Estimates, from a fitted model

Columns: ML-estimated band gap [eV]; ML-estimated characteristic Debye temperature [K]; ML-estimated electronic permittivity
Sr2ZnO2Br2 | 3.55, 268, 3.65
Tl2In2GeSe6 | 1.88, 154, 7.1
Pb1.9008Sr0.0192O0.9S0.18 | 1.04, 131, 10.9
Cs2MoF6 | 2.39, 188, 2.17
B8.55N0.45S6O7.5 | 3.71, 332, 3.09
K3Sc3GeSe8O24 | 4.92, 299, 3.25
Pb3AsS4I | 1.77, 159, 9.3
RuAsTe | 0.80, 384, 18.9
Al0.95Ga0.05S2NCl4 | 3.35, 162, 3.09
CsCe0.8Pr0.2CuS3 | 1.53, 223, 6.0
Ca0.85Mg0.15Cu0.95TeF | 2.58, 232, 6.0
Ba3Ta1.75Nb0.25Se9 | 1.47, 169, 7.6
CsYZnS3 | 3.32, 232, 4.54
Cu2GeSe1.84S1.16 | 1.20, 269, 10.7
NaGeNO (Pca2_1) | 4.06, 482, 3.20
Ba6In2SnSe11 | 2.07, 187, 5.7
Ca6IrS8 | 1.70, 334, 5.2
Rb2Sn2Cd3S8 | 2.56, 184, 4.58
Na2SrSnS3.8O0.2 | 3.06, 255, 4.30
TbV2Bi0.9As0.1O8 | 2.63, 361, 4.71
GaSb0.95P0.05 | 0.71, 276, 14.3
Sr9Mg2Te2Au2O20 | 2.74, 399, 3.78
CsZrAgSe3 | 1.13, 171, 7.6
CaMnPd2O6 | 0.96, 422, 7.9
CdS0.6Te0.4 | 1.65, 182, 6.1
GeB2O3F2 (P31m) | 5.73, 503, 3.11
Cs2WO4.2Cl1.8 | 4.50, 144, 2.65
MgAl2Se4 | 3.46, 265, 5.3
Sr2Nd4CuTe9 | 0.99, 197, 9.4
Cs3Sb1.9Bi0.1Cl9 | 2.89, 150, 3.63
Mn0.95Ni0.05S2 | 1.75, 352, 8.2
BaV2Bi2O9 | 2.51, 284, 4.80